These calculated values have been blurred a little, so none is exact

approximate HSE06 predicts that the Ca_Hf-Li_i complex in baddeleyite-type HfO2 (remark: the host may rearrange around Ca_Hf–Li_i(+1)) has a +1/-1 charge-state transition energy above the VBM of 1.27 eV. approximate HSE06 predicts that Al on the Si sublattice directly beside the Si monovacancy in 3C-SiC (remark: Al_Si–v_Si(-1) can rearrange into a lower defect; Al_Si–v_Si can rearrange into a lower defect) has a position of the -1/-2 level above the VBM of 1.92 eV. approximate HSE06 gives Fe on the Al site in wurtzite AlN (P63mc) a E(0/-1) − E_VBM of 3.67 eV. approximate HSE06 gives a complex of B at a site normally held by Si and one Si atom in place of a host N atom at nearest-neighbour separation in β-Si3N4 (remark: B_Si–Si_N can rearrange into a lower defect) a location of ε(+2/+1) above the valence band edge of 1.25 eV.